{"formula": "SrVO3F", "sg": "P21/m", "xc": "ML-r2SCAN meta-GGA", "gap slope with pressure [meV/GPa]": -1}
{"formula": "NaBa3SbSe6", "sg": "Cm", "xc": "ML-r²SCAN+rVV10", "volume [Å³/atom]": 31.3}
{"formula": "Dy3Ag3Sb4", "sg": "I-43d", "case": "at 300 K", "xc": "ML-r2SCAN meta-GGA", "four phonon percent of heat carrying phonons scattering": 6.0}
{"formula": "Ge2H2N6O3F2", "sg": "P21/c", "xc": "ML-r²SCAN+rVV10 shifted to the HSE06 gap", "onset of direct absorption at 10 per μm [eV]": 6.32}
{"formula": "La4NaTe3", "sg": "Cmmm", "xc": "ML-r²SCAN+rVV10", "lowest plasma frequency [eV]": 2.32}
{"formula": "Al15Si4", "sg": "I-43d", "xc": "ML-r2SCAN meta-GGA", "Young's modulus [GPa]": 60}
{"formula": "Zr3Mn2In2Si6Pt17", "sg": "Cmcm", "xc": "ML-r2SCAN meta-GGA", "elastic constant (C44) [GPa]": 68.2}
{"formula": "K6PuO6", "sg": "P-62m", "xc": "ML-r2SCAN meta-GGA", "hole density of states mass [m_e]": 15.1}
{"formula": "SrGdNi2", "sg": "P4/mmm", "xc": "ML-r2SCAN meta-GGA", "permittivity at 633 nm (ε1)": -2.7}
{"formula": "ErRhSb", "sg": "F-43m", "xc": "ML-r2SCAN meta-GGA", "remark": "4f levels left out", "estimated band gap with spin-orbit coupling [eV]": 0.00}
{"formula": "CaAgRh", "sg": "C2/m", "xc": "ML-r2SCAN meta-GGA", "interband ε2 (5 eV)": 4.40}
{"formula": "AlMo3N5", "sg": "Pm", "xc": "ML-r2SCAN meta-GGA", "interband ε2 (0.5 eV)": 3.07}
{"formula": "Hf4CuRuW3Au3", "sg": "Cm", "xc": "ML-r2SCAN meta-GGA", "elastic constant (C33) [GPa]": 296}
{"formula": "Sr8CaIn2Te8As12", "sg": "C2/m", "xc": "ML-r²SCAN+rVV10 and r²SCAN", "highest polar longitudinal frequency [cm-1]": 245}
{"formula": "ZrNb3Al2C2", "sg": "Cm", "xc": "ML-r2SCAN meta-GGA", "density [g/cm³]": 6.20}
{"formula": "Ba3Mg2Ga4", "sg": "C2/m", "xc": "ML-r2SCAN meta-GGA", "absorption of a small sphere in water (700 to 1350 nm) [μm²/μm³]": 6.78}